Please note that all values here are machine-learned estimates of the indicated method's results, not actual calculations or measurements. Some random noise has been added.

The neutral complex binding energy obtained with ML-predicted HSE06 for one Mo atom in an interstitial position as a nearest neighbour of interstitial Ti in Al2O3 (R-3c) is about 1.31 eV.
Density functional theory with ML-predicted HSE06 puts the binding energy (energy released when two neutral defects form a neutral pair) for the Cl interstitial and the Bi_Ga substitutional defect on neighbouring sites in wurtzite GaN at 2.4 eV.
The ML-predicted HSE06 result for the defect-pair binding energy (all species neutral, positive for attraction) of P on the Sn sublattice paired with an extra Al atom between lattice sites at nearest-neighbour distance in litharge-type SnO is 0.7 eV.
ML-predicted HSE06 binding energy (separated minus paired, all defects neutral) for Be at a site normally held by Zr directly beside a single Te atom replacing O in ZrO2 (P21/c): 3.7 eV.
For reference, the ML-predicted HSE06 association energy (energy released on pairing, with all species neutral) for substitutional P on the Al site and the F-on-As substitution on neighbouring sites in AlAs is 2.3 eV.
The ML-predicted HSE06 functional places the defect-pair binding energy (all species neutral, positive for attraction) for the first-neighbour pair formed by the O_i defect and substitutional P on the Ga site in GaN at 3.04 eV.
Within the ML-predicted HSE06 approximation, the pair dissociation energy (energy needed to split the neutral pair into isolated neutral defects) for a defect pair in SnO with a single H interstitial next to the B interstitial takes the value 1.7 eV.
For a single Bi atom replacing Sc and an empty Sc lattice site on neighbouring sites in Sc2O3 (Ia-3), we find the ML-predicted HSE06 neutral-state binding energy to be 4.7 eV.
